Formula & Theory & Remark & Result \\
\hline
4H SiC(11$\bar{2}$0)/P2$_1$/m HfSe$_3$(001) junction & ML-r2SCAN+rVV10 with HSE06 band edges & - & valence band offset of SiC with respect to HfSe$_3$ -0.33 eV \\
Fd$\bar{3}$m Lu$_2$Sn$_2$O$_7$(110)/C2/c VS$_4$(11$\bar{1}$) junction & ML-r2SCAN+rVV10 with HSE06 band edges & - & valence band offset of Lu$_2$Sn$_2$O$_7$ with respect to VS$_4$ -2.01 eV \\
Pm$\bar{3}$m BaZrO$_3$(110)/P2$_1$/c HfO$_2$(10$\bar{1}$) junction & ML-r2SCAN+rVV10 with HSE06 band edges & - & valence band offset of BaZrO$_3$ with respect to HfO$_2$ -0.12 eV \\
Cmc2$_1$ Cs$_2$S$_3$(110)/Pm$\bar{3}$m SrTiO$_3$(100) junction, coincidence cell 2 & ML-r2SCAN+rVV10 with HSE06 band edges & - & valence band offset of Cs$_2$S$_3$ with respect to SrTiO$_3$ 2.05 eV \\
P-6m2 GaSe(0001) on Fd-3m Ge(111) & ML-r2SCAN+rVV10 with HSE06 band edges & - & valence band offset of GaSe with respect to Ge -0.94 eV \\
Fd-3m C(100) on I-42d CuInS2(110) & ML-r2SCAN+rVV10 with HSE06 band edges & - & valence band offset of C with respect to CuInS$_2$ -0.13 eV \\
R$\bar{3}$ Zn$_2$SiO$_4$(21$\bar{3}$1)/I$\bar{4}$2d ZnSnP$_2$(110) junction & ML-r2SCAN+rVV10 with HSE06 band edges & - & valence band offset of Zn$_2$SiO$_4$ with respect to ZnSnP$_2$ -2.57 eV \\
P4/nmm AcOCl(001)/F$\bar{4}$3m AlP(100) junction & ML-r2SCAN+rVV10 with HSE06 band edges & - & valence band offset of AcOCl with respect to AlP -2.31 eV \\
Fm$\bar{3}$m PbSe(110)/Fd$\bar{3}$m ZnAl$_2$S$_4$(110) junction & ML-r2SCAN+rVV10 with HSE06 band edges & - & valence band offset of PbSe with respect to ZnAl$_2$S$_4$ 1.91 eV \\
R$\bar{3}$m Bi$_2$Te$_2$Se(0001)/R$\bar{3}$c InF$_3$(01$\bar{1}$2) junction, coincidence cell 2 & ML-r2SCAN+rVV10 with HSE06 band edges & - & valence band offset of Bi$_2$Te$_2$Se with respect to InF$_3$ 5.28 eV \\
I4mm BaSrTi$_2$O$_6$(100) [perovskite (110)]/P6$_3$/mmc BN(0001) junction & ML-r2SCAN+rVV10 with HSE06 band edges & - & valence band offset of BaSrTi$_2$O$_6$ with respect to BN -0.77 eV \\
R$\bar{3}$c LaAlO$_3$(10$\bar{1}$4)/Pm$\bar{3}$m CsBr(110) junction & ML-r2SCAN+rVV10 with HSE06 band edges & - & valence band offset of LaAlO$_3$ with respect to CsBr 0.05 eV \\
P$\bar{4}$m2 InGaAs$_2$(112) [zincblende (110)]/F$\bar{4}$3m CdTe(111)A junction, coincidence cell 2 & ML-r2SCAN+rVV10 with HSE06 band edges & - & valence band offset of InGaAs$_2$ with respect to CdTe 0.33 eV \\
R$\bar{3}$c Al$_2$O$_3$(01$\bar{1}$2)/P3m1 CuScS$_2$(11$\bar{2}$0) junction & ML-r2SCAN+rVV10 with HSE06 band edges & - & valence band offset of Al$_2$O$_3$ with respect to CuScS$_2$ -3.52 eV \\
P4$_2$/mnm SnO$_2$(110)/R$\bar{3}$m Sb$_2$Te$_3$(0001) junction & ML-r2SCAN+rVV10 with HSE06 band edges & - & valence band offset of SnO$_2$ with respect to Sb$_2$Te$_3$ -3.23 eV \\
Cc Cu$_2$GeS$_3$(010)/Fdd2 Au$_2$O$_3$(010) junction & ML-r2SCAN+rVV10 with HSE06 band edges & - & valence band offset of Cu$_2$GeS$_3$ with respect to Au$_2$O$_3$ 0.76 eV \\
F$\bar{4}$3m YNiSb(110)/R$\bar{3}$m NaLuS$_2$(10$\bar{1}$4) junction & ML-r2SCAN+rVV10 with HSE06 band edges & - & valence band offset of YNiSb with respect to NaLuS$_2$ 2.31 eV \\
P$\bar{3}$m1 Nd$_2$O$_2$Se(01$\bar{1}$1)/P$\bar{3}$m1 ZrSe$_2$(0001) junction & ML-r2SCAN+rVV10 with HSE06 band edges & 4f levels left out & valence band offset of Nd$_2$O$_2$Se with respect to ZrSe$_2$ 0.36 eV \\
I$\bar{4}$2d CaGeN$_2$(001)/I$\bar{4}$2d CuBS$_2$(101) junction & ML-r2SCAN+rVV10 with HSE06 band edges & - & valence band offset of CaGeN$_2$ with respect to CuBS$_2$ -0.63 eV \\
Pn$\bar{3}$m Cu$_2$O(111)/Pnma SnS(100) junction & ML-r2SCAN+rVV10 with HSE06 band edges & - & valence band offset of Cu$_2$O with respect to SnS -0.14 eV \\
Fm-3m Li2O(111) on P-43n Ag3PO4(100) & ML-r2SCAN+rVV10 with HSE06 band edges & - & valence band offset of Li$_2$O with respect to Ag$_3$PO$_4$ 0.05 eV \\
P4/nmm LaOBr(001)/P6$_3$/mmc Na$_3$P(0001) junction & ML-r2SCAN+rVV10 with HSE06 band edges & - & valence band offset of LaOBr with respect to Na$_3$P -4.24 eV \\
Imma Zn$_2$SnO$_4$(100) [spinel (110)]/F$\bar{4}$3m BeTe(110) junction & ML-r2SCAN+rVV10 with HSE06 band edges & - & valence band offset of Zn$_2$SnO$_4$ with respect to BeTe -2.44 eV \\
R$\bar{3}$m KNdS$_2$(0001)/Fdd2 Sr$_3$As$_4$(110) junction & ML-r2SCAN+rVV10 with HSE06 band edges & 4f levels left out & valence band offset of KNdS$_2$ with respect to Sr$_3$As$_4$ -1.27 eV \\